{"formula": "P63/m PrBr3(10-11) on R-3m NaInSe2(10-11)", "xc": "ML-r2SCAN+rVV10 with HSE06 band edges", "remark": "4f levels left out", "electron barrier from NaInSe2 into PrBr3 [eV]": 1.2}